Estimated by a model fitted to DFT

Compound  Functional  Work of separation [J/m²]
B2 VTc(111)/orthorhombic Nb$_{3}$B$_{4}$(001)  surrogate r2SCAN+rVV10  4.59
Pnma Ni2Si(100) on P-421c Pd4S(001)  surrogate r2SCAN+rVV10  4.12